Source of all values: a machine-learned model estimating the named method's output, not calculations or measurements. Some random noise has been added.

The surrogate HSE06 functional places the pair binding energy for neutral defects (energy released on pairing) for interstitial Ti adjacent to interstitial Zr in 2H-WSe2 at 1.2 eV.
For reference, the surrogate HSE06 E_bind (neutral pair from neutral constituents, positive if bound) for O-site Se complexed with vanadium in an interstitial position in cubic Sc2O3 (Ia-3, #206) is about 0.05 eV.
For an added C atom on top of the layer as a nearest neighbour of a single Mn atom replacing W in ML WS2, the surrogate HSE06 pair dissociation energy (energy needed to split the neutral pair into isolated neutral defects) is 1.3 eV.
The table lists the surrogate HSE06 pair binding energy for neutral defects (energy cost of separating the pair) for the N-As pair (N_O–As_O) in cuprite dicopper oxide as -0.2 eV.
If you need the binding energy (> 0 is attractive) for neutral defects for a defect pair of a Li interstitial defect and a H-for-O substitution in cubic Sc2O3 (No. 206), surrogate HSE06 gives about 2.42 eV.
Q: What is the surrogate HSE06 association energy (energy released on pairing) for neutral defects for a defect pair of carbon in an interstitial position and nickel in an interstitial position in cassiterite (tin dioxide)? A: about 2.0 eV.
For reference, the surrogate HSE06 Eb for neutral defects (energy released on pairing) for a vacancy of Mo next to Te on S's site in 2H-MoS2 (P63/mmc) is 0.6 eV.
The surrogate HSE06 number for the pairwise binding energy of a pair of adjacent defects in ML MoSe2 comprising one Ca atom in place of a host Mo atom and the C_Se substitutional defect (remark: all defects neutral) is 0.92 eV.
Checked the surrogate HSE06 pair dissociation energy (energy needed to split the neutral pair into isolated neutral defects) for ML WS2 containing substitutional Ge on the W site and the Al adatom as nearest neighbours and got about 3.3 eV.
For Y on Hf's site next to interstitial Pd in HfO2 (Pca21), the binding energy E_b for neutral pair from neutral constituents (positive means attraction) at the surrogate HSE06 level of theory is 5.41 eV.
Note on an interstitial Sc atom neighboring a Zr atom occupying a B lattice site (Sc_i–Zr_B) in cubic BAs (F-43m): complex binding energy for neutral pair from neutral constituents (isolated defects minus complex) with surrogate HSE06 is 1.7 eV.
In the case of a complex of an adsorbed Cu atom and a single C adatom at nearest-neighbour separation in ML WS2, the neutral complex binding energy from surrogate HSE06 is 0.1 eV.
For a system consisting of Hf<sub>Ge</sub>-V<sub>O</sub> in quartz-type GeO<sub>2</sub>, the surrogate HSE06 pairing energy (energy released on pairing) for neutral pair from neutral constituents is -0.2 eV.
